Learned estimates of DFT results for real and hypothetical materials

## tetragonal NaInTe₂ (space group I-42d, tetragonal), missing Te atom (v_Te), at the defect's most favorable μ limit
ML-r2SCAN+rVV10 with HSE06 band edges results
remark: further charges may be stable
formation energy with Fermi level at valence band top (charge +2): 0.48 eV

## Sr3Al2Br6Cl4 (space group P21)
ML-r2SCAN+rVV10 results
longitudinal sound speed: 3.10 km/s

## triclinic C₁₄H₂₈Fe₃N₆O₂₀As₄ (space group P-1, triclinic)
ML-r2SCAN+rVV10 results
hole density of states mass: 16.0 m_e

## Ca3Sn2O7 (space group I4/mmm)
ML-r²SCAN results
electron polaron binding: 136 meV